These calculated values have been blurred a little, so none is exact.

The approximate HSE06 hybrid DFT functional places the metastable charge-state transition level (3-/2-) under the CBM for the Hf vacancy adjacent to substitutional Si on the Hf site (VHf–SiHf) in ordered Hf$_{0.5}$Zr$_{0.5}$O$_2$ (Pc, chemically ordered alloy) at about 3.27 eV.
The entry for a film of crystalline Pd on Al$_2$O$_3$, with 2 interfacial O atoms per nm² (remark: a learned potential made the glass) records the approximate r2SCAN meta-GGA work of separation W$_{sep}$ without relaxation as 1.13 J/m².
The predicted charge-state transition level (0/+) referenced to the VBM for substitutional P on the Si site adjacent to substitutional C on the Si site (PSi–CSi) in β-Si$_3$N$_4$, using approximate PBE0, is 3.19 eV.
Turning to the Al vacancy adjacent to substitutional Ge on the Al site (VAl–GeAl) in wurtzite AlN (remark: v_Al can rearrange into a lower defect), the approximate HSE06 hybrid DFT binding energy of the complex (Fermi level at the valence band maximum, energy cost of separating the pair) amounts to about -0.34 eV.
When a copper divacancy (VCu–VCu) in cuprite (Cu$_2$O) (remark: the host may rearrange around v_Cu(0)) is treated with approximate HSE06 hybrid DFT, the binding energy of the complex ($\mathrm{V_{Cu}}^{0}$ + $\mathrm{V_{Cu}}^{0}$ → ($\mathrm{V_{Cu}}$-$\mathrm{V_{Cu}}$)$^{0}$, energy cost of separating the pair) is 0.03 eV.
The approximate HSE06 hybrid DFT binding energy of the complex (neutral pair from neutral constituents, energy cost of separating the pair) for Al on Zn's site next to Na on Zn's site in wurtzite ZnO (P63mc) (remark: a level of Na_Zn may be missing) is about 2.7 eV.
For the Zn vacancy adjacent to substitutional S on the O site (VZn–SO) in B4 ZnO (remark: S_O–v_Zn can rearrange into a lower defect), approximate PBE0 gives the charge-state transition level (0/+) referenced to the VBM as 1.2 eV.
The approximate HSE06 hybrid DFT result for the binding energy of the complex (neutral pair from neutral constituents, energy cost of separating the pair) of substitutional Sn on the Ga site adjacent to substitutional Cl on the O site (SnGa–ClO) in β-Ga$_2$O$_3$ is about -0.64 eV.
When a LaOCl/ZrSe$_2$ van der Waals heterostructure is treated with approximate r2SCAN+rVV10 with HSE06 band edges, the CBM of the top layer relative to the bottom layer is 2.59 eV.
Here the binding energy of the complex ($\mathrm{Si_{Ga}}^{+}$ + $\mathrm{V_{N}}^{+}$ → ($\mathrm{Si_{Ga}}$-$\mathrm{V_{N}}$)$^{2+}$, energy cost of separating the pair) for the N vacancy adjacent to substitutional Si on the Ga site (VN–SiGa) in wurtzite GaN (P6$_3$mc) is given by approximate r2SCAN meta-GGA as -1.53 eV.
Using approximate r2SCAN+rVV10 with HSE06 band edges, we find that the hole barrier height for the PtTe$_2$ monolayer/Nb$_2$CS$_2$ interface (remark: this method failed a lab check: a barrier's change between two contacts, against spectra) is about -0.2 eV.
